Machine-learning estimates, not calculations

trigonal tantalum hemicarbide (01-11) covered by β-Mo<sub>2</sub>N(100) by surrogate r²SCAN+rVV10 → work of separation 4.32 J/m²
orthorhombic silicon disulfide (010) covered by cubic strontium titanate (110) by surrogate r²SCAN+rVV10 → work of separation 0.24 J/m²
hexagonal NbAu<sub>2</sub>(10-11) covered by orthorhombic nickel germanide (101) by surrogate r²SCAN+rVV10 → work of separation 2.88 J/m²
orthorhombic distrontium silicide (100) covered by hexagonal zinc oxide (10-10) by surrogate r²SCAN+rVV10 → work of separation 1.89 J/m²
I4/m Ti5Se4(100) on P-3m1 SnSe2(0001) by surrogate r²SCAN+rVV10 (remark: this method failed a lab check: work of separation) → work of separation 0.47 J/m²
hexagonal cadmium sulfide (0001)B covered by hexagonal tantalum disilicide (0001) by surrogate r²SCAN+rVV10 (remark: this method failed a lab check: work of separation) → work of separation 1.52 J/m²
cubic cesium fluoride (100) covered by monoclinic cobalt monogermanide (001) by surrogate r²SCAN+rVV10 (remark: this method failed a lab check: work of separation) → work of separation 0.82 J/m²
α-Al(100) covered by titanium disilicide (001) [Cmcm] by surrogate r²SCAN+rVV10 → work of separation 2.38 J/m²
F-43m CuCl(110) on Fm-3m K2PtCl6(110) by surrogate r²SCAN+rVV10 → work of separation 0.23 J/m²
I4/mmm TiH2(112) on Fm-3m HfO2(111) by surrogate r²SCAN+rVV10 (remark: this method failed a lab check: work of separation) → work of separation 1.7 J/m²
trigonal neodymium oxyselenide (0001) covered by fcc gold(110) by surrogate r²SCAN+rVV10 (remark: this method failed a lab check: work of separation) → work of separation 1.02 J/m²
Pmmn Ag3Sn(100) on Fddd RuAl2(111) by surrogate r²SCAN+rVV10 (remark: this method failed a lab check: work of separation) → work of separation 2.08 J/m²
Pm-3m VRh3(111) on Fd-3m Si(100) by surrogate r²SCAN+rVV10 (remark: this method failed a lab check: work of separation) → work of separation 3.6 J/m²
zinc(0001)/zirconium nitride (110) interface by surrogate r²SCAN+rVV10 (remark: this method has passed no lab check, and failed one on pairs that react) → work of separation 2.23 J/m²
tetragonal copper cadmium germanium selenide (001) covered by β-NaN<sub>3</sub>(01-12) by surrogate r²SCAN+rVV10 → work of separation 0.31 J/m²
F-43m ZnSe(111)B on Fm-3m Na2O(111) by surrogate r²SCAN+rVV10 → work of separation 1.18 J/m²
hexagonal Ta<sub>2</sub>AlC(0001) covered by orthorhombic IrGe(001) by surrogate r²SCAN+rVV10 → work of separation 4.46 J/m²
trigonal beryllium fluoride (10-11) covered by AuCu3-type TmIn<sub>3</sub>(110) by surrogate r²SCAN+rVV10 (remark: this method failed a lab check: work of separation) → work of separation 0.99 J/m²
α-Al(111) covered by tetragonal titanium aluminide (001) by surrogate r²SCAN+rVV10 → work of separation 3.94 J/m²
perovskite yttrium scandate (110) covered by δ-Ni<sub>2</sub>Si(001) by surrogate r²SCAN+rVV10 (remark: this method failed a lab check: work of separation) → work of separation 1.37 J/m²
hexagonal zirconium diboride (11-20) covered by α-Al(110) by surrogate r²SCAN+rVV10 → work of separation 3.1 J/m²
rock-salt thorium monophosphide (100) covered by orthorhombic Cu<sub>3</sub>Sn(001) by surrogate r²SCAN+rVV10 → work of separation 1.62 J/m²
orthorhombic zinc orthostannate (001) [spinel (100)] covered by rhombohedral MgPdF<sub>6</sub>(11-20) by surrogate r²SCAN+rVV10 → work of separation 1.13 J/m²
orthorhombic CaAg(010) covered by hexagonal niobium diboride (10-11) by surrogate r²SCAN+rVV10 → work of separation 1.85 J/m²